Rough figures, taken from calculations and perturbed at random.

At the approximate HSE06 with spin–orbit coupling level, the valence band offset Ev(AlP) − Ev(Al0.6875Ga0.3125P) for the AlP/Al0.6875Ga0.3125P heterojunction, coherently strained to (001)-oriented AlP is about 0.0 eV.
The approximate HSE06 with spin–orbit coupling number for the valence band offset Ev(Hg0.25Cd0.75Se0.0625Te0.9375) − Ev(Cd0.4375Mg0.5625Te) of the Hg0.25Cd0.75Se0.0625Te0.9375/Cd0.4375Mg0.5625Te heterojunction, coherently strained to (001)-oriented CdTe is about 0.64 eV.
As for Al0.3125Ga0.6875As/In0.375Ga0.625As0.0625P0.9375 on GaAs(001), the valence band offset Ev(Al0.3125Ga0.6875As) − Ev(In0.375Ga0.625As0.0625P0.9375) with approximate HSE06 with spin–orbit coupling comes out at 0.4 eV.
Approximate dielectric-dependent hybrid with spin–orbit coupling predicts the valence band offset Ev(PbTiO3) − Ev(BaTiO3) for the PbTiO3/BaTiO3 heterojunction, coherently strained to (001)-oriented PbTiO3 to be about 0.7 eV.
Modelling the GaAs/Al0.375Ga0.625As0.75P0.25 heterojunction, coherently strained to (001)-oriented GaAs with approximate HSE06 with spin–orbit coupling, one finds that the valence band offset Ev(GaAs) − Ev(Al0.375Ga0.625As0.75P0.25) is about 0.4 eV.
As for the ZnSe0.0625Te0.9375/Zn0.625Mg0.375Se0.25Te0.75 heterojunction, coherently strained to (110)-oriented ZnSe0.0625Te0.9375, the valence band offset Ev(ZnSe0.0625Te0.9375) − Ev(Zn0.625Mg0.375Se0.25Te0.75) with approximate HSE06 with spin–orbit coupling comes out at about 0.31 eV.
Within the approximate HSE06 with spin–orbit coupling approximation, the valence band offset Ev(GaP0.0625Sb0.9375) − Ev(In0.9375Al0.0625As0.875P0.125) for the GaP0.0625Sb0.9375/In0.9375Al0.0625As0.875P0.125 heterojunction, coherently strained to (001)-oriented GaSb takes the value about 0.3 eV.
Using approximate HSE06 with spin–orbit coupling, we find that the valence band offset Ev(InAs) − Ev(InP0.6875Sb0.3125) for InAs/InP0.6875Sb0.3125 on InAs(001) is about 0.09 eV.
For Al0.1875Ga0.8125P/Al0.4375Ga0.5625P on GaAs0.1875P0.8125(001), the approximate HSE06 with spin–orbit coupling valence band offset Ev(Al0.1875Ga0.8125P) − Ev(Al0.4375Ga0.5625P) is 0.1 eV.
The predicted valence band offset Ev(Al0.75Ga0.25N) − Ev(Al0.875Ga0.125N) for Al0.75Ga0.25N/Al0.875Ga0.125N on GaN(0001) (remark: this method failed a lab check: barrier for holes), using approximate HSE06 with spin–orbit coupling, is 0.07 eV.
Our approximate HSE06 with spin–orbit coupling estimate of the valence band offset Ev(In0.25Al0.75As) − Ev(In0.8125Ga0.1875P) for In0.25Al0.75As/In0.8125Ga0.1875P on InP(110) is 0.0 eV.
Result for the GaAs0.875Sb0.125/Al0.875Ga0.125As heterojunction, coherently strained to (001)-oriented GaAs, approximate HSE06 with spin–orbit coupling level, valence band offset Ev(GaAs0.875Sb0.125) − Ev(Al0.875Ga0.125As): 0.70 eV.
